compound & space group & system & theory & remark & (0/+) defect level above the top of the valence band [eV] \\
\hline
NaAsF6 & R-3, rhombohedral & F interstitial & ML-DD-RSH-CAM & further charges may be stable & 3.73 \\